Surrogate-model predictions for possibly hypothetical materials (not simulated directly).

At the ML-r²SCAN with HSE06 band edges level, PdSn4 on CdSe(0001) (remark: this method failed a lab check) shows a barrier height ΦBn of -0.06 eV.
According to ML-r²SCAN with HSE06 band edges, ScSb/AlN(0001) (remark: this method failed a lab check) has a barrier height ΦBn of 2.41 eV.
At the ML-r²SCAN with HSE06 band edges level, PdIr/InGaAs2(001) (remark: this method failed a lab check) shows a barrier height ΦBn of 0.01 eV.
According to ML-r²SCAN with HSE06 band edges, NiAs2/Si(001), with interfacial Ir (remark: this method failed a lab check) has a barrier height ΦBn of 0.62 eV.
According to ML-r²SCAN with HSE06 band edges, YB2/AlSb(110) (remark: this method failed a lab check) has a barrier height ΦBn of 0.92 eV.
At the ML-r²SCAN with HSE06 band edges level, Ca3Au/InP(001) (remark: this method failed a lab check) shows a barrier height ΦBn of -0.08 eV.
At the ML-r²SCAN with HSE06 band edges level, ZrIr2 on β-Ga2O3(100) (remark: this method failed a lab check) shows a barrier height ΦBn of 0.28 eV.
At the ML-r²SCAN with HSE06 band edges level, AuCu/BeTe(001) (remark: this method failed a lab check) shows a barrier height ΦBn of 1.86 eV.
According to ML-r²SCAN with HSE06 band edges, ZrH/SiGe(110) (remark: this method failed a lab check) has a barrier height ΦBn of 0.57 eV.
According to ML-r²SCAN with HSE06 band edges, Ta3B4/CdTe(001) (remark: this method failed a lab check) has a barrier height ΦBn of 0.46 eV.
According to ML-r²SCAN with HSE06 band edges, HfB2/F-terminated diamond(001) (remark: this method failed a lab check) has a barrier height ΦBn of 1.02 eV.
According to ML-r²SCAN with HSE06 band edges, Ti5Sn3/β-Ga2O3(100) (remark: this method failed a lab check) has a barrier height ΦBn of 0.13 eV.
At the ML-r²SCAN with HSE06 band edges level, Hf2Ga3 on SiGe(110) (remark: this method failed a lab check) shows a barrier height ΦBn of 0.57 eV.
According to ML-r²SCAN with HSE06 band edges, ScCo on InAlP2(110) (remark: this method failed a lab check) has a barrier height ΦBn of 0.82 eV.
At the ML-r²SCAN with HSE06 band edges level, Zr2Co/InGaP2(001) (remark: this method failed a lab check) shows a barrier height ΦBn of 0.67 eV.
At the ML-r²SCAN with HSE06 band edges level, HfMo2 on Si(110) (remark: this method failed a lab check) shows a barrier height ΦBn of 0.36 eV.
At the ML-r²SCAN with HSE06 band edges level, RuSb/AlGaN2(10-10) (remark: this method failed a lab check) shows a barrier height ΦBn of 2.11 eV.
According to ML-r²SCAN with HSE06 band edges, NbPt2/diamond(001) (remark: this method failed a lab check) has a barrier height ΦBn of 4.23 eV.
At the ML-r²SCAN with HSE06 band edges level, MoAl5/O-terminated diamond(001) (remark: this method failed a lab check) shows a barrier height ΦBn of 2.98 eV.
According to ML-r²SCAN with HSE06 band edges, Ta2Si/β-Ga2O3(100) (remark: this method failed a lab check) has a barrier height ΦBn of 0.28 eV.
According to ML-r²SCAN with HSE06 band edges, Hf5Si3/AlN(000-1) (remark: this method failed a lab check) has a barrier height ΦBn of 2.43 eV.
According to ML-r²SCAN with HSE06 band edges, HfB2/ZnO(10-10) (remark: this method failed a lab check) has a barrier height ΦBn of -0.06 eV.
At the ML-r²SCAN with HSE06 band edges level, ZrVSi on GaAs(001) (remark: this method failed a lab check) shows a barrier height ΦBn of 0.54 eV.
At the ML-r²SCAN with HSE06 band edges level, YAu/3C-SiC(110) (remark: this method failed a lab check) shows a barrier height ΦBn of 0.70 eV.
According to ML-r²SCAN with HSE06 band edges, AuZn on InAlAs2(001) (remark: this method failed a lab check) has a barrier height ΦBn of 0.72 eV.
At the ML-r²SCAN with HSE06 band edges level, LaS on GaAs(001) (remark: this method failed a lab check) shows a barrier height ΦBn of 0.73 eV.
At the ML-r²SCAN with HSE06 band edges level, ReO3 on BeTe(001) (remark: this method failed a lab check) shows a barrier height ΦBn of 2.45 eV.
According to ML-r²SCAN with HSE06 band edges, AuSn/Si(001) (remark: this method failed a lab check) has a barrier height ΦBn of 0.64 eV.
At the ML-r²SCAN with HSE06 band edges level, AuPb2/InGaAs2(001) (remark: this method failed a lab check) shows a barrier height ΦBn of 0.09 eV.
According to ML-r²SCAN with HSE06 band edges, ErAu2 on α-Ga2O3(0001) (remark: this method failed a lab check; 4f levels left out) has a barrier height ΦBn of 0.16 eV.
At the ML-r²SCAN with HSE06 band edges level, NbZn3/AlGaN2(10-10) (remark: this method failed a lab check) shows a barrier height ΦBn of 1.94 eV.
At the ML-r²SCAN with HSE06 band edges level, V2B3/InP(001) (remark: this method failed a lab check) shows a barrier height ΦBn of 0.36 eV.